Output of a DFT surrogate for known or invented materials (not first-principles results).

Crystal; Symmetry; System; Theory; E_mig [eV]
Ga5Cr7O17 (gallium chromium oxide); Cmcm; Ga vacancy hopping, ion charge: 2, path: the easiest; ML-r2SCAN+U on a learned potential's paths; 1.3
NiIr3Si2 (nickel iridium silicide); P2_1/m; Ir vacancy hopping, path: the easiest; ML-r2SCAN on a learned potential's paths; 2.5
Sr2Ag2NiO2Se2; I4/mmm; interstitial Ag diffusion, ion charge: 1, path: the easiest; ML-HSE06 on a learned potential's paths; 0.0
K3Mn3Sn3Pd5; P6/mmm; K migration by the vacancy mechanism, path: the easiest; ML-r2SCAN on a learned potential's paths; 0.5
CdTe (cadmium telluride); F-43m; Cd vacancy hopping, ion charge: 2, path: the easiest; ML-r2SCAN+rVV10 on a learned potential's paths; 0.9
CaEu2B10O19; C2; interstitial Ca diffusion, ion charge: 2, path: the easiest; ML-HSE06 on a learned potential's paths; 1.3
NiSi (nickel silicide); Fm-3m; Si vacancy hopping, path: the easiest; ML-r2SCAN on a learned potential's paths; 0.7
Bi2O2S; P-1; Bi vacancy hopping, ion charge: 3, path: the easiest; ML-HSE06 on a learned potential's paths; 1.5
BaMoO3 (barium molybdenum oxide); R3m; Ba vacancy hopping, ion charge: 2, path: the easiest; ML-r2SCAN on a learned potential's paths; 3.6
GeSe; Pnma; Ge migration by the vacancy mechanism, charge: 2, path: the easiest; ML-HSE06 on a learned potential's paths; 0.9
KCu2S3 (potassium copper sulfide); P2_1/c; interstitial S diffusion, path: the easiest; ML-r2SCAN+rVV10 on a learned potential's paths; 0.7
Na5Al3In2S10 (sodium aluminum indium sulfide); I-42d; Na vacancy hopping, ion charge: 1, path: the easiest; ML-r2SCAN on a learned potential's paths; 0.4
Pr(HF)(BF4)2F; P2_1/m; interstitial H diffusion, ion charge: 1, path: the easiest; ML-HSE06 on a learned potential's paths; 0.2
In2NiO4 (indium nickel oxide); Cmce; Ni vacancy hopping, ion charge: 2, path: the easiest; ML-HSE06 on a learned potential's paths; 2.2
Mg3GeO; Pnma; interstitial Mg diffusion, ion charge: 2, path: the easiest; ML-r2SCAN+rVV10 on a learned potential's paths; 0.2
CdAl2O4; Fd-3m; Cd migration by the interstitial mechanism, charge: 2, path: the easiest; ML-r2SCAN on a learned potential's paths; 0.2